Estimates, from a fitted model

# ML-estimated band gap [electron volts]
Pr4S3O4 is 2.6
Ca0.5Cu1.5O (calcium copper oxide) is 2.2
ZnInGaTe3.92Sb0.08 is 1.5
Al0.71Ga0.29N (aluminum gallium nitride) is 5.0
Sr5As3Cl0.92Br0.08O12 is 5.2
Ca3FeS4Br is 1.6
ZnSe0.21S0.79 is 3.3
CuIn0.73Ga0.27S2 is 1.6